Learned estimates of DFT results for possibly hypothetical materials (not calculations):

amorphous Sn15Ga12Te35S38 by ML-r2SCAN+rVV10 (remark: a learned potential made the glass) => per-atom formation energy -0.28 eV atom⁻¹
a-Ge₂₄.₁Ta₁₀.₈O₄₄.₂N₂₀.₈ by ML-DFT (r2SCAN) (remark: a learned potential made the glass) => predicted gap with tail states 2.54 eV
ZrTeSe in bilayer form by ML-r2SCAN+rVV10 (remark: this method failed a lab check) => work of separation W_sep 0.295 J m⁻²
rhombohedral Sr₃P₂O₈ (space group #166), neutral O vacancy, O-rich growth conditions by ML-r2SCAN+U => formation enthalpy 5.35 eV
tetragonal Cu₂MgSnSe₄ (space group #111) by ML-HSEsol => predicted bandgap 0.70 eV
monoclinic SiBS₃ (space group #12) by ML-r2SCAN+rVV10 => effective hole mass 1.18 m₀
amorphous SiO2/HfO2 with an oxide layer of 75% Ra and 25% Nd by ML-DFT (r2SCAN) (remark: a learned potential made the glass; this method failed a lab check; the HfO2 is largely crystalline) => threshold voltage shift -0.997 V
triclinic Ti₆Nb₄Cr₆CuO₃₃ (space group #2) by ML-HSE06, on the structure from r2SCAN+U => optical dielectric constant 5.88
tetragonal Mg₂SO₄ (space group #141) by ML-r2SCAN+U => average linear thermal expansion coefficient at 300 K 11.2 ×10⁻⁶ K⁻¹
triclinic Sr₃₃Sc₁₁Fe₄Co₁₂ (space group #2) by ML-DFT (r2SCAN) (remark: without LO-TO splitting) => maximum zone-center phonon frequency (no LO-TO splitting) 296 cm^-1
LaZn (110) [Pm-3m]/Li₂O (111) [Fm-3m] interface by ML-r2SCAN+rVV10 with HSE06 band edges (remark: this method failed a lab check) => Schottky barrier Φn 2.83 eV
amorphous Al0.8Lu0.2O1.5 on monolayer WSe2 by ML-r2SCAN with hybrid band edges (remark: a learned potential made the glass; this method failed a lab check) => conduction band discontinuity (insulator relative to the semiconductor) 1.58 eV